- hexagonal ZnO (P6$_{3}$mc), erbium at the zinc position: ML-HSE06 (remark: further charges may be stable; 4f levels left out) transition level ε(+/0) measured from the VBM 2.45 eV
- BaIr3B (P-62m): ML-r²SCAN unscreened plasma frequency 3.24 eV
- monoclinic CuTiO$_{3}$ (Cm), (131) surface: ML-r2SCAN+U surface energy σ 0.97 J/m²
- amorphous Ta71Fe6W23: ML-r²SCAN (remark: a learned potential made the glass) gravimetric density 16.19 g/cm3
- ZrMo$_{2}$ on top of Cd$_{2}$SeTe(110): ML-r2SCAN with HSE06 band edges (remark: this method failed a lab check) φ$_{Bn}$ -0.31 eV
- Mo$_{2}$C(110) with a Rh(001) overlayer: ML-r2SCAN+rVV10 (remark: this method failed a lab check) reversible work per unit area to separate the interface into two free surfaces 4.96 J/m²
- tetragonal LaNaNb$_{2}$O$_{7}$ (P4/mmm), (110) surface: ML-r²SCAN surface energy σ 0.89 J/m²
- trigonal CoYbSn$_{2}$ (P-3m1): ML-r²SCAN formation energy -0.34 eV/atom
- tetragonal CaCo$_{9}$Sn$_{4}$ (I4/mcm), (110) surface: an ML model of the study of adsorption in HSE06+D4 (starting from r2SCAN's structures) HSE06+D4 adsorption energy of nitrogen -0.69 eV
- PdIr (P-6m2), (0001) surface: ML-r²SCAN H$_{2}$O adsorption energy using the regularized-restored SCAN (r²SCAN) functional -0.43 eV
- GdB$_{2}$ on top of 3C-SiC(110): ML-r²SCAN energy per unit interface area 2.06 J/m²
- ZnTl2SiP4 (I-42m): ML-r²SCAN hole effective mass m$_{p}$* 0.41 mₑ
- trigonal LaPd$_{4}$Ga$_{2}$Al (P-3m1): ML-r²SCAN unscreened plasma frequency 5.45 eV
- anatase-structured TiO$_{2}$(001) with a Cu(001) overlayer: ML-r2SCAN+rVV10 (remark: this method failed a lab check) reversible work per unit area to separate the interface into two free surfaces 1.20 J/m²
- amorphous Sb22Si40Te17Se21: ML-r2SCAN+rVV10 (remark: a learned potential made the glass) Young's modulus (Y) 32.8 GPa
- glassy germanium-silicon-tellurium (21 at.% Ge, 26 at.% Si and 53 at.% Te): ML-r2SCAN+rVV10 (remark: a learned potential made the glass) formation energy per atom (E$_{form}$) 0.06 eV/atom